| Compound | Symmetry | System | Method | Remark | Transition level above valence band (0/-1) [eV] |
|---|---|---|---|---|---|
| MnScAlS4 | Imma | Al on Mn's site | ML-HSE06 hybrid DFT | further charges may be stable | 1.8 |
| TiGeTe6 | No. 12 | Te-site N (NTe) | ML-HSE06 hybrid DFT | further charges may be stable | 0.0 |
| Cu2TeSiS4 | Pmn21 | Cu vacancy | ML-DD-RSH-CAM | further charges may be stable | 0.1 |
| Ge2ON2 | No. 36 | Ge-site Al (AlGe) | ML-r2SCAN with HSE06 band edges | further charges may be stable | 1.4 |